Properties predicted by machine learning for materials that may not exist (not calculations):

With ML-DFT (r2SCAN), we obtain for a neutral O-site vacancy in La8Cu7O19 [C2/c, #15] (O-rich) an energy of formation of 2.06 eV. Calculations on Na16TiSi7Se8S16 [Cm, #8] with ML-hybrid DFT (HSE06) yield an estimated E_gap of 2.81 eV. With ML-DFT (r2SCAN), we obtain for Y5Mn5O13 [P4/m, #83] a modulus of rigidity of 64 GPa. With ML-DFT (r2SCAN), we obtain for the largely disordered LuPt/amorphous HfSiO4 interface (remark: a learned potential made the glass) an unrelaxed work of adhesion of 2.76 J/m2. With ML-DFT (r2SCAN), we obtain for B2Ti2O7 [C2/m, #12] an ε(0) of 22.6. With ML-DFT (r2SCAN), we obtain for Sc2Mn5 [I4/mmm, #139] an estimated E_gap of 0.00 eV. With ML-r2SCAN+rVV10, we obtain for Si0.9Zr0.1O1.74N0.17 glass (remark: a learned potential made the glass) a dens. of 2.55 g/cm^3. Calculations on amorphous Si69Ge17N8Lu6 oxide with ML-r2SCAN+rVV10 (remark: a learned potential made the glass) yield a dens. of 2.95 g/cm^3.